Approximate values from a learned model for known or invented materials (not simulated directly)

Compound & Symmetry & Case & Theory & Remark & Result \\
\hline
a-Se-Si-S (27 at.% Si and 4 at.% S, balance Se) & - & - & ML-r2SCAN+rVV10 & a learned potential made the glass & Young's modulus 11.5 GPa \\
C14H8Br2 & P21 & - & ML-r2SCAN+rVV10 & - & mean electron mass 3.9 electron masses \\
Al7Fe16Co28SnGe8 & Pmm2 & - & ML-r²SCAN & - & shear modulus 104 GPa \\
monoclinic tantalum palladium selenide Ta₂PdSe₇ & C2/m & - & ML-r2SCAN+rVV10 & - & shear modulus 21.9 GPa \\
monoclinic vanadium telluride VTe & C2/m & V–Te antisite pair, charge: 0 & ML-r2SCAN+rVV10 & - & energy to exchange two nearby atoms 5.31 eV \\
triclinic lithium mercury iodide LiHg₂I₅ & P1 & - & ML-r2SCAN+rVV10 & - & energy of formation -0.55 eV per atom \\
Ru₃Mo/a-Al₂O₃ interface & - & - & ML-r²SCAN & a learned potential made the glass; this method failed a lab check & effective work function 4.41 eV \\
monoclinic SrGe₂VO₇ & C2 & - & ML-r2SCAN+U and HSE06 & - & static permittivity 15.5 \\
TiAl(101)/fluorite-type PbF₂(110) stack & - & - & ML-r2SCAN+rVV10 with HSE06 band edges & - & electron barrier 2.00 eV \\
rhombohedral Be₃Si₃O₆N₂ & R3 & - & ML-r²SCAN & without LO-TO splitting & top optical phonon 1103 cm⁻¹ \\
amorphous tungsten aluminum titanium oxide (W₀.₅Al₀.₂₆Ti₀.₂₄O₂.₃₇) & - & - & ML-r2SCAN+rVV10 & a learned potential made the glass & Young's modulus 55 GPa \\
Ca₃Rh/a-HfSiO₄ interface & - & - & ML-r²SCAN & a learned potential made the glass & unrelaxed work of separation 2.41 J/m² \\
Zn(NH3)CS3 & Pna21 & interstitial S & ML-r2SCAN+rVV10 with HSE06 band edges & further charges may be stable & transition level above valence band (+1/0) 0.64 eV \\
triclinic La-Sc-Cu-Sn compound La₅Sc₃Cu₄Sn₇ & P1 & - & ML-r²SCAN & - & bulk modulus 68 GPa \\
tetragonal Co-Ir compound Co₂Ir₃ & I4/mmm & - & ML-r²SCAN & - & shear modulus 164 GPa \\
amorphous Sb64Se29In7 & - & - & ML-r²SCAN & a learned potential made the glass & static dielectric constant 41.8 \\
Sn in Cu at 700 K & - & - & ML-r²SCAN & - & free energy of segregation to grain boundaries -0.61 eV \\
Si₁₋ₓGeₓ (x = 0.3125)/AlₓGa₁₋ₓAs (x = 0.625) heterostructure, pseudomorphic on In₀.₂₅Ga₀.₇₅As(001) & - & - & ML-HSE06+SOC & this method failed a lab check & electron barrier from the first layer into the second 0.67 eV \\
VW & Cmmm & (021) surface & ML-GGA-PBEsol & - & work function 4.02 eV \\
Sb(0001) on B-ended AlB2(0001) (aluminium diboride structure) & - & - & ML-r2SCAN+rVV10 & this method failed a lab check & work of separation 0.71 J/m² \\
NaSbO₃/BaₓPb₁₋ₓTiO₃ (x = 0.5) heterostructure, pseudomorphic on PbSnO₃(001) & - & - & an ML model of a dielectric-dependent hybrid+SOC & this method failed a lab check & hole barrier from the first layer into the second -1.20 eV \\
orthorhombic bismuth manganese aluminum oxide BiMnAlO₅ (130) & Pbam & from the bulk band edges & ML-HSE & - & ionization potential 6.71 eV \\
orthorhombic neodymium lutetium scandium oxide NdLuSc₂O₆ & Pmn2₁ & - & ML-r2SCANh & - & energy of formation -3.86 eV per atom \\
trigonal cadmium telluride CdTe & P3₂21 & Ga-for-Cd substitution & ML-DD-RSH-CAM & further charges may be stable & transition level above valence band (+1/0) 1.21 eV \\
monoclinic Lu₂ScAlCu₄O₈ & P2₁/m & - & ML-r²SCAN & - & mean electron mass 0.85 electron masses \\
monoclinic Rb₁₈Zr₅TaIn₃Ga₃ & Cm & - & ML-r²SCAN & - & predicted band gap 0.00 eV \\
tetragonal Ti-In-Bi compound Ti₃InBi & P4/nmm & - & ML-r²SCAN & - & resistivity at 300 K 58 μΩ cm \\
a-SiWSrON (16.9 at.% Si, 14.4 at.% W, 3.9 at.% Sr, 32.4 at.% O and 32.4 at.% N) & - & - & ML-r2SCAN+rVV10 & a learned potential made the glass & density 5.54 g/cm³ \\
amorphous Zn70W22In8 oxide & - & - & ML-r2SCAN+rVV10 & a learned potential made the glass & Young's modulus 72 GPa \\
tetragonal Nb-In compound NbIn₄ & I4/m & - & ML-r²SCAN & - & bulk modulus 76 GPa \\
amorphous Sr0.8Ta0.2O1.11N0.12 on monolayer MoS2 & - & - & ML-r2SCAN with hybrid band edges & a learned potential made the glass; this method failed a lab check & electron barrier 3.02 eV \\
La4Sc4AsS10Br & P1 & - & ML-r²SCAN & - & energy of formation -2.28 eV per atom \\